Machine-learning estimates for possibly hypothetical materials:

We ran ML-HSE06+SOC on Al0.0625In0.9375As/InP, coherently strained to (001)-oriented AlP0.25Sb0.75 (remark: this method failed a lab check) and found that its conduction band offset (InP relative to In0.9375Al0.0625As) is 0.39 eV.